LiPb(11-20) [R-3m]/cadmium selenide (100) [F-43m] Schottky contact by ML-r2SCAN+rVV10 with HSE06 band edges (remark: this method failed a lab check) -> n-SBH -0.09 eV
P-421c Pd4Se(001) on Pmn21 Ag3PS4(110) by ML-r2SCAN+rVV10 with HSE06 band edges (remark: this method failed a lab check) -> n-SBH 1.28 eV
LaMg3(110) [Fm-3m]/thulium oxide (110) [Ia-3] Schottky contact by ML-r2SCAN+rVV10 with HSE06 band edges (remark: this method failed a lab check; 4f levels left out) -> n-SBH 1.28 eV
YGe(111) [Cmcm]/yttrium orthoaluminate (110) [Pnma] Schottky contact by ML-r2SCAN+rVV10 with HSE06 band edges (remark: this method failed a lab check) -> n-SBH 2.71 eV